Machine-learned estimates follow: all values approximate what the named method would give, and none is a calculation or measurement. Some random noise has been added.

Q: What is the surrogate r2SCAN+rVV10 relaxed film-substrate work of separation for Ir(001) in contact with rock salt-structured TiN(001) across an interface containing 10.0 Mn atoms per square nanometre (remark: this method has passed no lab check, and failed one on pairs that react)? A: about 4.25 J m-2.
With the surrogate r2SCAN+rVV10 functional, the relaxed work of separation (cost per unit area of detaching the film, with the impurity on the more favourable face) for Sb(0001) in contact with rock salt-structured NaCl(001) across an interface containing 8.1 B atoms per square nanometre (remark: this method failed a lab check: a work of adhesion's change between two substrates) works out to 0.34 J m-2.
Property: work of adhesion (energy per area to part the interface into relaxed surfaces, leaving the impurity where the energy is lower); system: Ru(0001) on In2O3(0001) (corundum type) with 1.3e15 atoms/cm² of Al where the two meet (remark: not checked against measurements); surrogate r²SCAN value: 2.41 J m-2.
The relaxed work of separation (cost per unit area of detaching the film, with the impurity on the more favourable face) that surrogate r²SCAN assigns to the In(101)/Co2Si-structured Ni2Si(210) stack with 1.0e15 Al atoms per square centimetre between the layers (remark: not checked against measurements) is about 1.15 J m-2.
Result for RuAl(110) bonded to Sr-terminated orthorhombic perovskite-structured SrZrO3(101) with 4.5 atoms of Ti per square nanometre in between (remark: not checked against measurements), surrogate r²SCAN level, work of separation (relaxed separated slabs minus the joined interface, per unit area, with the impurity on its preferred side): 1.91 J m-2.
Surrogate r²SCAN work of separation for a film of Na(110) on rhombohedral perovskite-structured LaAlO3(10-10) with a sheet density of 1.4e15 O atoms per cm² at the interface (remark: not checked against measurements): about 0.18 J m-2.
Note on the Cr(110)/lithium niobate-structured LiTaO3(10-10) junction incorporating S at a dose of 9.2e14 cm^-2 (remark: this method failed a lab check: a work of adhesion's change between two substrates): interfacial work of separation (both surfaces relaxed, impurity retained by the one that binds it more strongly) with surrogate r2SCAN+rVV10 is 0.4 J m-2.
If surrogate r²SCAN is used for Pt3Sn(111) deposited over C at a dose of 1.1e15 cm^-2 on wolframite-structured InTaO4(010) (remark: not checked against measurements), the resulting work of separation after relaxation is 0.50 J m-2.
The surrogate r²SCAN prediction for the impurity-modified work of separation of TiAl-terminated antiperovskite-structured Ti3AlC(001) covered first with Cl at a coverage of 1.67 ML and then with Sr(111) (remark: not checked against measurements) is 0.5 J m-2.
Density functional theory with surrogate r2SCAN+rVV10 puts the relaxed work of separation (impurity left on the energetically preferred surface) for Cu(001) on SiO2(101) (α-cristobalite type) with B at 0.85 monolayer coverage where the two meet (remark: this method failed a lab check: a work of adhesion's change between two substrates) at 0.5 J m-2.
